Estimated by a model fitted to DFT

At the ML-estimated r2SCAN level, Cd migration by the interstitial mechanism in HfO2 (Pca21) (polar orthorhombic, charge 0) shows a long-range migration barrier of 1.42 eV.